Rough figures, taken from calculations and perturbed at random

## GaN, carbon-fluorine pair (C_N–F_i)
approximate HSE06 hybrid DFT results
remark: C_N–F_i can rearrange into a lower defect; F_i can rearrange into a lower defect
binding energy (positive if they attract) (C_N(-1) + F_i(-1) → C_N–F_i(-2)): -0.14 eV

## c-BN, magnesium-vacancy pair (Mg_B–V_N)
approximate HSE06 hybrid DFT results
remark: v_N can rearrange into a lower defect
binding energy (positive if they attract) (Mg_B(-1) + v_N(-1) → Mg_B–v_N(-2)): 2.38 eV

## β-Ga2O3 (C2/m), C on O's site next to Si on Ga's site
approximate HSE06 hybrid DFT results
binding energy (positive if they attract) (C_O(0) + Si_Ga(+1) → C_O–Si_Ga(+1)): -0.42 eV

## GaAs, silicon-hydrogen pair (Si_As–H_i)
approximate HSE06 hybrid DFT results
binding energy (positive if they attract) (Fermi level at the conduction band's bottom): 0.45 eV

## monoclinic InGaZnO4 (P2/m, #10), nitrogen-fluorine pair (N_O–F_i), ordered alloy structure
approximate HSE06 hybrid DFT results
remark: N_O–F_i(+1) can rearrange into a lower defect; the host may rearrange around N_O–F_i(+1); N_O–F_i(0) can rearrange into a lower defect; the host may rearrange around N_O–F_i(0); N_O–F_i can rearrange into a lower defect
transition level below conduction band (+1/0): 1.49 eV

## 2H-MoS2 (P63/mmc), vacancy of Mo next to a vacancy of Mo
approximate HSE06 hybrid DFT results
remark: v_Mo–v_Mo(-1) can rearrange into a lower defect; v_Mo–v_Mo can rearrange into a lower defect; the host may rearrange around v_Mo–v_Mo(-1)
transition level above valence band (0/-1): -0.01 eV

## 4H-SiC, oxygen-vacancy pair (O_C–V_Si)
approximate HSE06 hybrid DFT results
transition level above valence band (+1/0): 1.12 eV

## cubic Sc2O3 (Ia-3, #206), scandium-vacancy-assisted migration of scandium-site calcium, bixbyite, charge state -4
approximate HSE06 hybrid DFT results
remark: The guest and the vacancy have formal charges of one sign, so they may repel, and be kept together only by the definition
migration barrier (in all three dimensions): 2.68 eV

## monoclinic ZrO2 (P21/c), N on O's site next to Sr on Zr's site
approximate HSE06 hybrid DFT results
remark: N_O–Sr_Zr(0) has rearranged away from the named sites; the host may rearrange around N_O–Sr_Zr(0)
binding energy (positive if they attract) (N_O(+2) + Sr_Zr(-2) → N_O–Sr_Zr(0)): 1.13 eV

## cuprite (Cu2O), nitrogen-nitrogen pair (N_O–N_O)
approximate HSE06 hybrid DFT results
binding energy (positive if they attract) (N_O(0) + N_O(0) → N_O–N_O(0)): 0.76 eV

## diamond cubic Si (Fd-3m), N on Si's site next to interstitial F
approximate HSE06 hybrid DFT results
binding energy (positive if they attract) (Fermi level at mid-gap): 1.53 eV

## cubic CaF2 (Fm-3m, #225), Mo_i migration, fluorite-type, charge state +2
approximate HSE06 hybrid DFT results
remark: r2SCAN's barrier changed by -0.50 eV from the smaller supercell to the larger, so it may not be converged in the cell's size; The program warned of excitonic_instability at the lowest form or on the highest hop, so an electronic state may not be the lowest; At the highest saddle the closed shell isn't the lowest electronic state; If the spin changes on the way, to 2 unpaired electrons, the barrier in r2SCAN in the smaller cell could be as low as 3.77 eV; If the spin changes on the way, to 4 unpaired electrons, the barrier in r2SCAN could be as low as 2.74 eV; If the spin changes on the way, to 4 unpaired electrons, the barrier in HSE06 could be as low as 2.74 eV
migration barrier (in all three dimensions): 4.46 eV

## polar orthorhombic HfO2 (Pca21, #29), lanthanum-tantalum pair (La_Hf–Ta_Hf)
approximate HSE06 hybrid DFT results
binding energy (positive if they attract) (La_Hf(-1) + Ta_Hf(-2) → La_Hf–Ta_Hf(-3)): 0.23 eV

## corundum (Al2O3), carbon-gallium pair (C_Al–Ga_Al)
approximate HSE06 hybrid DFT results
remark: C_Al–Ga_Al(-1) has rearranged away from the named sites
transition level above valence band (+1/-1): 4.65 eV

## AlN, scandium-zirconium pair (Sc_Al–Zr_Al)
approximate HSE06 hybrid DFT results
transition level above valence band (+1/0): 4.46 eV

## GaP, nitrogen-vacancy pair (N_P–V_Ga)
approximate HSE06 hybrid DFT results
remark: N_P–v_Ga can rearrange into a lower defect; v_Ga can rearrange into a lower defect
binding energy (positive if they attract) (N_P(0) + v_Ga(-3) → N_P–v_Ga(-3)): 0.66 eV

## β-Si3N4, titanium-hydrogen pair (Ti_Si–H_i)
approximate HSE06 hybrid DFT results
remark: some electrons of Ti_Si–H_i(-3) may be the host's own
transition level below conduction band (-2/-3): 0.23 eV

## rhombohedral YOF (R-3m, #166), K_i migration, rhombohedral, charge state +1
approximate HSE06 hybrid DFT results
migration barrier (within the (0 0 1) plane): 2.33 eV

## wurtzite BeO, lithium-hydrogen pair (Li_Be–H_i)
approximate HSE06 hybrid DFT results
transition level above valence band (+1/0): 0.97 eV

## ZnO, aluminum-indium pair (Al_Zn–In_Zn)
approximate HSE06 hybrid DFT results
binding energy (positive if they attract) (Fermi level at the conduction band's bottom): -0.4 eV

## tetragonal rutile SnO2, aluminum-tantalum pair (Al_Sn–Ta_Sn)
approximate HSE06 hybrid DFT results
binding energy (positive if they attract) (Al_Sn(-1) + Ta_Sn(+1) → Al_Sn–Ta_Sn(0)): 0.35 eV

## HfSiO4 (I41/amd), In migration by the interstitial mechanism, zircon-type, charge +3
approximate r2SCAN meta-GGA results
migration barrier (along [0 0 1]): 0.03 eV

## CuAu-I ordered In0.5Ga0.5As (P-4m2, #115), silicon-hydrogen pair (Si_Ga–H_i), ordered alloy structure
approximate HSE06 hybrid DFT results
binding energy (positive if they attract) (Fermi level at mid-gap): -0.29 eV

## HfZrO4 (Pc), Al on Zr's site next to Ti on Hf's site, an ordered alloy
approximate HSE06 hybrid DFT results
binding energy (positive if they attract) (Al_Zr(0) + Ti_Hf(0) → Al_Zr–Ti_Hf(0)): 0.54 eV